However they are worded, all statements below give machine-learned estimates of the named method's results, not calculations or measurements. Some random noise has been added.

For selenium at the arsenic position paired with chromium at the gallium position in CuAu-type In$_{0.5}$Ga$_{0.5}$As (alloy with ordered site occupancy), the ML-predicted HSE06 E$_b$ (energy released on pairing) for neutral pair from neutral constituents is about 0.8 eV.
Density functional theory with ML-predicted HSE06 puts the binding energy (positive if they attract) (between neutral defects) for H on O's site next to interstitial Cu in ZrSiO4 (I41/amd) at 2.3 eV.
We report the ML-predicted HSE06 binding energy E_b (energy released on pairing) for neutral defects for hydrogen substituting for oxygen next to barium substituting for magnesium in MgO (No. 225) as 1.27 eV.
The binding energy of the complex (energy cost of separating the pair) for neutral defects that ML-predicted HSE06 assigns to a defect pair of a Zn interstitial and substitutional Zn on the B site in hexagonal BN is 6.7 eV.
The ML-predicted HSE06 result for the association energy for neutral defects (> 0 is attractive) of substitutional nitrogen on the oxygen site paired with substitutional nickel on the beryllium site in wurtzite BeO is 6.64 eV.
The ML-predicted HSE06 data give the binding energy (positive if they attract) (between neutral defects) for the Au–Cu complex (Au_Ga–Cu_Ga) in wurtzite GaN as 1.14 eV.
With the ML-predicted HSE06 functional, the binding energy (positive if they attract) (between neutral defects) for the (Te_O + Cl_O) complex in MgO works out to about 0.1 eV.
For a Mn-on-B substitution complexed with interstitial Zn in h-boron nitride (P6_3/mmc), we find the ML-predicted HSE06 E_bind (positive means attraction) for neutral pair from neutral constituents to be 3.2 eV.
